{"compound": "K₂PdO₃", "space_group": "C2/c", "method": "ML-r2SCAN meta-GGA", "shear-wave speed cs [km/s]": 2.71}
{"compound": "Mg₁₄ZnCo₅Au₇", "space_group": "P3m1", "method": "ML-r2SCAN meta-GGA", "shear-wave speed cs [km/s]": 2.14}
{"compound": "YTa3TiNi4", "space_group": "F-43m", "method": "ML-r2SCAN meta-GGA", "shear-wave speed cs [km/s]": 2.35}
{"compound": "Sr₃La₂Ti₅Nb₂O₂₁", "space_group": "C2/c", "method": "ML-r2SCAN meta-GGA", "shear-wave speed cs [km/s]": 4.23}
{"compound": "LiIrS2", "space_group": "P21/m", "method": "ML-r2SCAN meta-GGA", "shear-wave speed cs [km/s]": 2.47}
{"compound": "Hf₆Th₆Si₃As₇", "space_group": "R3m", "method": "ML-r2SCAN meta-GGA", "shear-wave speed cs [km/s]": 2.44}
{"compound": "EuAuAl", "space_group": "Pnma", "method": "ML-r2SCAN meta-GGA", "shear-wave speed cs [km/s]": 1.77}
{"compound": "Pu₈Ge₃TeSe₄", "space_group": "R3̄m", "method": "ML-r2SCAN meta-GGA", "shear-wave speed cs [km/s]": 1.99}
{"compound": "NbRh₄Mg₃", "space_group": "P4/mmm", "method": "ML-r2SCAN meta-GGA", "shear-wave speed cs [km/s]": 3.12}
{"compound": "CoHgBi2Au", "space_group": "I-4c2", "method": "ML-r2SCAN+rVV10", "shear-wave speed cs [km/s]": 1.200}
{"compound": "Ca3Zr4Ti2W3O24", "space_group": "C2/m", "method": "ML-r2SCAN meta-GGA", "shear-wave speed cs [km/s]": 3.63}
{"compound": "Cu7Zn3", "space_group": "Immm", "method": "ML-r2SCAN meta-GGA", "shear-wave speed cs [km/s]": 2.18}
{"compound": "Ca2Pd6C", "space_group": "Fm-3m", "method": "ML-r2SCAN meta-GGA", "shear-wave speed cs [km/s]": 2.12}
{"compound": "Ca₄Mg₂Zn₄In", "space_group": "R3̄m", "method": "ML-r2SCAN meta-GGA", "shear-wave speed cs [km/s]": 2.58}
{"compound": "CaYRhPt", "space_group": "P4mm", "method": "ML-r2SCAN meta-GGA", "shear-wave speed cs [km/s]": 2.03}
{"compound": "FrTiTeAsS₇", "space_group": "P1̄", "method": "ML-r2SCAN+rVV10", "shear-wave speed cs [km/s]": 1.62}
{"compound": "Hf3Ga6CoPd2", "space_group": "Cc", "method": "ML-r2SCAN meta-GGA", "shear-wave speed cs [km/s]": 2.58}
{"compound": "LaNi₂BV₂O₁₀", "space_group": "P2₁/m", "method": "ML-r2SCAN+U", "shear-wave speed cs [km/s]": 3.47}
{"compound": "Ba₃Cu₂Ge₄", "space_group": "C2/m", "method": "ML-r2SCAN meta-GGA", "shear-wave speed cs [km/s]": 2.32}
{"compound": "Tc₂WGa₂", "space_group": "P4/mbm", "method": "ML-r2SCAN meta-GGA", "shear-wave speed cs [km/s]": 2.75}
{"compound": "GdPdZn", "space_group": "Pnma", "method": "ML-r2SCAN meta-GGA", "shear-wave speed cs [km/s]": 1.60}
{"compound": "Sn3Sb2", "space_group": "Ibam", "method": "ML-r2SCAN meta-GGA", "shear-wave speed cs [km/s]": 2.01}
{"compound": "ordered Cs₀.₇₅Rb₀.₂₅Au", "space_group": "Pm3̄m", "method": "ML-r2SCAN meta-GGA", "shear-wave speed cs [km/s]": 1.117}
{"compound": "CoFeSeO₆", "space_group": "C2/c", "method": "ML-r2SCAN+U", "shear-wave speed cs [km/s]": 3.98}